Values estimated by a neural network for real and hypothetical materials (not calculations):

compound; functional; remark; Schottky barrier height for electrons [eV]
cubic Cu15Si4(100)/cubic HfO2(111) interface; ML-r²SCAN+rVV10 with HSE06 band edges; this method failed a lab check; 1.66
cubic NdZn(110)/cubic TiPtGe(110) interface; ML-r²SCAN+rVV10 with HSE06 band edges; "this method failed a lab check; 4f levels left out"; 0.88
cubic TiC(100)/cubic Cu3NbSe4(110) interface; ML-r²SCAN+rVV10 with HSE06 band edges; this method failed a lab check; 1.30
trigonal Ti6O(0001)/SiC(110) (F-43m) interface; ML-r²SCAN+rVV10 with HSE06 band edges; this method failed a lab check; 0.44
tetragonal V8N(100)/trigonal La2O3(01-11) interface; ML-r²SCAN+rVV10 with HSE06 band edges; this method failed a lab check; 1.05
trigonal PtTe2(0001)/tetragonal MgF2(110) interface; ML-r²SCAN+rVV10 with HSE06 band edges; this method failed a lab check; 2.81
cubic Nb(110)/orthorhombic ZnSiN2(010) interface; ML-r²SCAN+rVV10 with HSE06 band edges; this method failed a lab check; 1.96
P6/mmm NbAu2(11-20) on I-42d AgInTe2(001); ML-r²SCAN+rVV10 with HSE06 band edges; this method failed a lab check; 0.45
monoclinic TaSe3(10-1)/tetragonal CuGaSe2(110) interface; ML-r²SCAN+rVV10 with HSE06 band edges; this method failed a lab check; 0.89
cubic VRh3(100)/hexagonal AlN(11-20) interface, lattice match 4; ML-r²SCAN+rVV10 with HSE06 band edges; this method failed a lab check; 2.84
cubic Au(111)/monoclinic Ta2O5(100) interface, lattice match 2; ML-r²SCAN+rVV10 with HSE06 band edges; this method failed a lab check; 0.72
hexagonal Hf2S(0001)/orthorhombic BeSiN2(100) interface; ML-r²SCAN+rVV10 with HSE06 band edges; this method failed a lab check; 3.04
tetragonal FePt(100)/rhombohedral RbLaS2(0001) interface; ML-r²SCAN+rVV10 with HSE06 band edges; this method failed a lab check; 2.97
hexagonal Cd(10-10)/tetragonal BaHI(001) interface; ML-r²SCAN+rVV10 with HSE06 band edges; this method failed a lab check; 1.34
monoclinic Nb2Se(001)/cubic NiO(100) interface; ML-r²SCAN+rVV10 with HSE06 band edges; this method failed a lab check; 2.33
I4/mcm Fe2B(001) on Pca21 HfO2(210); ML-r²SCAN+rVV10 with HSE06 band edges; this method failed a lab check; 2.21